Estimates for ideal, clean interfaces

compound & theory & remark & work of separation [J/m²] \\
\hline
Fm3̄m TiC(100) on an I4/mcm Pt₃Ge(211) substrate & estimated r2SCAN+rVV10 & - & 2.86 \\
Pm3̄m ScPt(110) on an I4/mmm Sr₄As₂O(001) substrate & estimated r2SCAN+rVV10 & this method failed a lab check: work of separation & 1.37 \\
Ti(0001) on a LiCl(110) (rock salt structure) substrate & estimated r2SCAN+rVV10 & this method failed a lab check: a work of adhesion's change between two substrates & 0.95 \\
P6/mmm ScB₂(112̄0) on an I4̄2m Ag₂ZnSnS₄(103) substrate & estimated r2SCAN+rVV10 & this method failed a lab check: work of separation & 2.45 \\